Read every value below as a machine-learned estimate of what the stated method would give, not as a calculation or measurement. Some random noise has been added.

For the TiAl(101)/LiCl(110) (rock salt structure) interface after the addition of N at 10.0 atoms per nm² (remark: this method failed a lab check: a work of adhesion's change between two substrates), the work of separation expected from ML-estimated r2SCAN+rVV10 is 0.72 J/m².
For reference, the ML-estimated r2SCAN segregation energy for an extra Na atom between lattice sites placed at the Ni2Ge-on-Si(110) interface (remark: an idealized interface) is about -1.2 eV.
Using ML-estimated r2SCAN+rVV10, we find that the interfacial work of separation for Pt(001) deposited over 1/3 ML of B on Pd-ended PdCoO2(0001) (delafossite structure) (remark: this method has passed no lab check, and failed one on pairs that react) is 4.5 J/m².
Method: ML-estimated r2SCAN+rVV10; property: relaxed work of adhesion; structure: the Pd(111)/HfO2(111) (baddeleyite structure) interface after the addition of 3.1 atoms/nm² of Cr (remark: this method failed a lab check: a work of adhesion's change between two substrates); value: about 1.3 J/m².
We consider Si occupying one Ge site at the boundary between Ge(111) and a film of Os (remark: an idealized interface), for which the ML-estimated r2SCAN interfacial dopant segregation energy is -0.5 eV.
Modelling a vacancy with one Te and two N on neighbouring lattice sites in silicon with ML-estimated HSE06, one finds that the total complex binding energy (summed formation energies of the neutral constituents minus that of the neutral cluster) is 7.98 eV.
Evaluating the binding energy (cost of moving the two defects far apart, all species neutral) for a complex of interstitial Mo and Na occupying one Ge site at nearest-neighbour separation in germanium with ML-estimated HSE06 gives 2.1 eV.
If you need the minimum segregation energy (interface minus semiconductor interior, at the most favourable site) for a substitutional Mg atom at the interface of amorphous Sc0.8Y0.2O1.5 on Si(001) (remark: an idealized interface; a learned potential made the glass), ML-estimated r2SCAN gives about -1.0 eV.
Checked the ML-estimated r2SCAN work of separation (relaxed separated slabs minus the joined interface, per unit area, with the impurity on its preferred side) for W(110) deposited over N at a dose of 8.8e14 cm^-2 on Sc2O3(110) (bixbyite structure) (remark: not checked against measurements) and got 1.2 J/m2.
Note that the ML-estimated HSE06 stepwise interstitial binding energy for a single Ru interstitial held at a dopant-vacancy complex of composition BeV in Ge (remark: all defects neutral) is about 3.8 eV.
This section concerns Au(001) deposited over Ti at an areal density of 7.6 nm^-2 on rock salt-type TaC(001) (remark: not checked against measurements), whose relaxed separation energy per unit area in ML-estimated r2SCAN is 2.26 J/m2.
The ML-estimated r2SCAN+rVV10 prediction for the relaxed adhesion energy (work per area to split the interface, minimized over which surface keeps the impurity) of Ir(111) on Pt-ended PtCoO2(0001) (delafossite structure) with 1.0e15 F atoms per square centimetre trapped beneath the film (remark: this method has passed no lab check, and failed one on pairs that react) is about 1.97 J/m².
Estimated film-substrate work of separation (including relaxation, with the impurity remaining on the surface where it is more stable) for the Bi(0001)-on-B-ended ZrB2(0001) (aluminium diboride structure) interface carrying 9.8e14 atoms/cm² of Zr (remark: not checked against measurements) (ML-estimated r2SCAN): 2.1 J/m2.
